Machine-learning estimates, not calculations

Task: estimate the ML-predicted r2SCAN meta-GGA result for Mn interstitial migration in ordered crystalline IGZO (+1 charge state).
Answer: migration barrier 0.55 eV

Q: What does estimated HSE06 hybrid DFT give for the Zn–Be complex (Zn_Zr–Beᵢ) in m-zirconia?
A: The complex binding energy (positive means attraction) for (Zn_Zr–Beᵢ)⁻² formed from Zn_Zr⁻² + Beᵢ⁰ is 0.78 eV.